Surrogate-model predictions

At the ML-estimated r2SCAN+rVV10 level, the interface between CuPd(110) and fluorite-type CoSi₂(110) (remark: this method has passed no lab check, and failed one on pairs that react) shows a work of interfacial separation per unit area of 3.72 J m⁻².

At the ML-estimated r2SCAN+rVV10 level, a film of Ti₆O(0001) [P-31c] on SrSb₂O₆(11-20) [P-31m] (remark: this method failed a lab check: work of separation) shows an interface separation energy of 5.56 J m⁻².

According to ML-estimated r2SCAN+rVV10, a film of Ag₂SiS₃(001) [P2₁/c] on BaCl₂(100) [Pnma] has an interface separation energy of 0.41 J m⁻².

According to ML-estimated r2SCAN+rVV10, Fm-3m Ac(111) on P212121 BaSiO3(001) (remark: this method failed a lab check: work of separation) has an interface separation energy of 0.79 J m⁻².

According to ML-estimated r2SCAN+rVV10, a film of MnPt(110) [P4/mmm] on TlBr(110) [Pm-3m] (remark: this method failed a lab check: work of separation) has an interface separation energy of 0.95 J m⁻².

At the ML-estimated r2SCAN+rVV10 level, a film of Na₂S(111) [Fm-3m] on Te₄O₉(0001) [R-3] shows an interface separation energy of 0.66 J m⁻².

At the ML-estimated r2SCAN+rVV10 level, a film of Ir₃Si₄(100) [Pnma] on Ca₂PI(0001) [R-3m] (remark: this method failed a lab check: work of separation) shows an interface separation energy of 0.36 J m⁻².

According to ML-estimated r2SCAN+rVV10, a film of Zn(0001) [P6₃/mmc] on ZrO₂(100) [P4₂/nmc] (remark: this method failed a lab check: work of separation) has an interface separation energy of 0.84 J m⁻².